Values estimated by a neural network for possibly hypothetical materials:

compound; symmetry; method; colour CIELAB (L*)
SiPtCu₄; F4̄3m, cubic; ML-DFT (r2SCAN); 79.6